Machine-learning estimates, not calculations

Crystal  Functional  Remark  Work of separation [J m-2]
BaCeO3(001) (Pnma)/CdSe(110) (F-43m) interface  ML-predicted r²SCAN+rVV10  -  1.03
Nb3B2(100) (P4/mbm)/Ag2SeO4(001) (Fddd) interface  ML-predicted r²SCAN+rVV10  this method failed a lab check: work of separation  4.21
AgAlSe2(101) (I-42d)/Ba2ZnBi2(110) (Ibam) interface  ML-predicted r²SCAN+rVV10  -  0.72
Pm-3m NdCd(110) on P6422 TaSi2(10-10)  ML-predicted r²SCAN+rVV10  -  2.78
Fm-3m Au(111) on Pm-3m FeNi3(111)  ML-predicted r²SCAN+rVV10  -  3.12
MoP(0001) (P-6m2)/AlPO4(0001) (P3_121) interface  ML-predicted r²SCAN+rVV10  this method failed a lab check: work of separation  2.19
VH2(111) (Fm-3m)/CsF(100) (Fm-3m) interface  ML-predicted r²SCAN+rVV10  this method failed a lab check: work of separation  0.32
CsCl(100) (Pm-3m)/SrHBr(001) (P4/nmm) interface  ML-predicted r²SCAN+rVV10  -  0.39
NaCl(100) (Fm-3m)/Sr4P2O(001) (I4/mmm) interface  ML-predicted r²SCAN+rVV10  -  0.4
BaAgP(0001) (P6_3/mmc)/BiO2(111) (C2/c) interface  ML-predicted r²SCAN+rVV10  -  1.71
Nb2C(201) (Pnma)/RbNdO2(0001) (R-3m) interface  ML-predicted r²SCAN+rVV10  this method failed a lab check: work of separation  0.53
YMg(110) (Pm-3m)/MgGeN2(010) (Pna2_1) interface  ML-predicted r²SCAN+rVV10  this method failed a lab check: work of separation  2.41
HfSi2(021) (Cmcm)/LaMg3(110) (Fm-3m) interface  ML-predicted r²SCAN+rVV10  -  2.53
RuAl(111) (Pm-3m)/ZrGe2(021) (Cmcm) interface  ML-predicted r²SCAN+rVV10  -  4.17
Zr3AlN(021) (Cmcm)/SmRh(100) (Pm-3m) interface  ML-predicted r²SCAN+rVV10  -  4.31
ZrN(100) (Fm-3m)/Bi2Ru2O7(100) (Fd-3m) interface  ML-predicted r²SCAN+rVV10  -  2.99
Cmcm NbB(001) on P63/mmc BaAgP(10-12)  ML-predicted r²SCAN+rVV10  this method failed a lab check: work of separation  2.12
P6/mmm LaCu2(10-11) on Fm-3m TaN(100)  ML-predicted r²SCAN+rVV10  -  1.8
W(111) (Im-3m)/Pt(110) (Fm-3m) interface  ML-predicted r²SCAN+rVV10  -  6.27
Pb3O4(110) (Pbam)/BeO(10-10) (P6_3mc) interface  ML-predicted r²SCAN+rVV10  -  0.46
AlSb(100) (F-43m)/Ba2SnO4(001) (I4/mmm) interface  ML-predicted r²SCAN+rVV10  -  1.39
SiTe2(0001) (P-3m1)/Zr2Si(101) (I4/mcm) interface  ML-predicted r²SCAN+rVV10  -  2.35
I4/mmm Ca4As2O(001) on P-4m2 HgCdTe2(100) [zincblende (110)]  ML-predicted r²SCAN+rVV10  -  0.71
Hf3AlN(021) (Cmcm)/HfRu(110) (Pm-3m) interface  ML-predicted r²SCAN+rVV10  -  4.18
TiSi2(010) (Fddd)/LiZnN(110) (F-43m) interface  ML-predicted r²SCAN+rVV10  this method failed a lab check: work of separation  2.02
TaB2(10-11) (P6/mmm)/Cs2GeF6(110) (Fm-3m) interface  ML-predicted r²SCAN+rVV10  this method failed a lab check: work of separation  0.66
Fd-3m YIr2(111) on Pnnm RuAs2(010)  ML-predicted r²SCAN+rVV10  this method failed a lab check: work of separation  2.98
Cd(10-10) (P6_3/mmc)/HfB2(10-11) (P6/mmm) interface  ML-predicted r²SCAN+rVV10  -  1.94
Ta3Al2C(100) (P4_132)/SrPo(100) (Fm-3m) interface  ML-predicted r²SCAN+rVV10  this method failed a lab check: work of separation  1.5
Tm(0001) (P6_3/mmc)/CoSi(100) (P2_13) interface  ML-predicted r²SCAN+rVV10  -  3.91
NiSb2(010) (Pnnm)/Ba2ZnO3(001) (C2/c) interface  ML-predicted r²SCAN+rVV10  this method failed a lab check: work of separation  0.99
Mo2B(001) (I4/mcm)/V3B2(201) (P4/mbm) interface  ML-predicted r²SCAN+rVV10  -  5.65